Estimated by a model fitted to DFT

formula	theory	remark	ideal work of separation (W_sep) [J m-2]
Mg(0001) on a Cs2SnCl6(111) substrate	estimated r2SCAN+rVV10	this method failed a lab check: work of separation	0.99
R-3m B13C2(01-15) on P63/mmc Os(0001)	estimated r2SCAN+rVV10	-	4.45
Nb5Ge3(211) on an Au(111) substrate	estimated r2SCAN+rVV10	-	2.99
Ta3Al2C(100) on a δ-NbN(100) substrate	estimated r2SCAN+rVV10	-	3.68
WSi2(110) on a RbLuSe2(11-20) substrate	estimated r2SCAN+rVV10	this method failed a lab check: work of separation	1.12
ErMg(110) on a RbAlF4(100) substrate	estimated r2SCAN+rVV10	this method failed a lab check: work of separation	0.97
rhombohedral Ga2O3(01-12) on a CdF2(110) substrate	estimated r2SCAN+rVV10	-	1.33
Ni2In3(10-10) on a Fe3Al(110) substrate	estimated r2SCAN+rVV10	-	3.01